an ML model of a dielectric-dependent hybrid+SOC predicts that SrZrO3/Sr0.5Ca0.5Zr0.5Hf0.5O3 on KTaO3(001) (remark: this method failed a lab check) has a ΔEv (SrZrO3 relative to Sr0.5Ca0.5Zr0.5Hf0.5O3) of -0.01 eV. ML-DFT-r2SCAN predicts that the (110) Bi2O4Zn surface (space group P4_2/mbc) has an ionization energy of 5.88 eV. ML-r²SCAN with HSE06's shift gives amorphous In85K8B7 oxide (remark: a learned potential made the glass; this method failed a lab check) a predicted Eg (Tauc) of 2.16 eV. ML-r²SCAN+rVV10 with HSE06 band edges predicts that monolayer InSe on TiSe2 (remark: this method failed a lab check) has a ΦBn of 1.34 eV. ML-r²SCAN+rVV10 predicts that the (100) CrNiSe4 surface (space group C2/m) has an electron work function of 5.73 eV. ML-DFT-r2SCAN gives Ag3Al4La2Pt (space group P-4m2) a ΔEf of -0.56 eV atom⁻¹. ML-DFT-r2SCAN gives CuGaInMnRh2Ti2 (space group Pmm2) a ΔEf of -0.52 eV atom⁻¹. ML-DFT-r2SCAN predicts that a neutral S vacancy (V_S) in ordered BaZr0.5Ti0.5S3 (space group Fm-3m) (S-rich) has a defect formation energy of 1.41 eV. ML-r²SCAN with HSE06 band edges predicts that the AuGa2/Si(100) contact, with Ga segregated at the interface (remark: this method failed a lab check) has a ΦBn of 0.66 eV. ML-r²SCAN+rVV10 gives Ca6GeSe8 (space group P-1) a ΔEf of -1.87 eV atom⁻¹. ML-DFT-r2SCAN gives Cu3Na3Sb2 (space group R-3m) an effective mass (holes) of 0.38 m₀. ML-r²SCAN+U and HSE06 predicts that CrO11Ti3Zr (space group R-3c) has a high-frequency dielectric constant ε∞ of 6.15. ML-DFT-r2SCAN predicts that AsSn3V12 (space group Pmmm) has a predicted band-gap energy of 0.00 eV. ML-r²SCAN+rVV10 gives a-Zr0.4Hf0.34La0.26Ox (remark: a learned potential made the glass) an E of 120 GPa. ML-HSEsol predicts that Tl4SiSe4 (space group Cc) has a high-frequency dielectric constant ε∞ of 8.3. ML-DFT-r2SCAN predicts that O6SnTa2 (space group P2_1/m) (remark: without LO-TO splitting) has an ω_max(Γ) of 928 cm-1. ML-HSE06+SOC predicts that the In0.5Al0.125Ga0.375As–InAs1−xPx (x = 0.6875) heterointerface on AlSb(001) (remark: this method failed a lab check) has a ΔEc (InAs0.3125P0.6875 relative to In0.5Al0.125Ga0.375As) of 0.13 eV. ML-DFT-HSE06 predicts that LaY15Cu16O48 (space group R32) has a ΔEf of -2.04 eV atom⁻¹. ML-DFT-r2SCAN predicts that AuScAs2O7 (space group C2) has a rigidity modulus of 38.1 GPa. ML-r²SCAN+rVV10 gives Ba5Sb2Te (space group Pnma) a bare plasma frequency ωpl of 0.61 eV. ML-r²SCAN+rVV10 gives B12F19K3Tl2Zn2 (space group I4/mmm) (remark: without LO-TO splitting) an ω_max(Γ) of 1405 cm-1. ML-DFT-HSE06 predicts that CuK3Te2 (space group Pnma) has a predicted band-gap energy of 2.17 eV. ML-r²SCAN+rVV10 predicts that amorphous Hf79Zn21 oxide (remark: a learned potential made the glass) has an E of 140 GPa. ML-r²SCAN+rVV10 predicts that FeI2 (2L) (remark: this method failed a lab check) has a work of separation W_sep of 0.216 J/m2. ML-DFT-r2SCAN predicts that Ca7CoN6 (space group Pbcn) has a predicted band-gap energy of 0.89 eV. ML-r²SCAN+U and HSE06 gives Sr7PbCu16O24 (space group Pmmm) a high-frequency dielectric constant ε∞ of 5.02. ML-r²SCAN+rVV10 predicts that Cu(100) with a Bi2O2Te(112) overlayer (remark: this method failed a lab check) has a W_sep of 1.40 J/m2. ML-DFT-r2SCAN gives Ta4Nb2PdTe (space group Pmmm) an intrinsic resistivity at 300 K of 91 μΩ·cm. ML-DFT-r2SCAN gives Cu with Ba in solid solution (450 K) a free energy of grain boundary segregation of -2.33 eV. ML-DFT-r2SCAN predicts that HfLi4S4 (space group Pnma) (300 K) has a kL (no isotope scattering) of 2.06 W m⁻¹ K⁻¹. ML-DFT-HSE06 gives a substitutional As impurity at the S site (As_S) in P2S6Zn (space group C2/c) (remark: further charges may be stable) an acceptor ionization energy (−1/0) of 1.54 eV. ML-DFT-r2SCAN gives the (201) NbYZr surface (space group C2/m) a specific surface energy of 1.38 J/m2.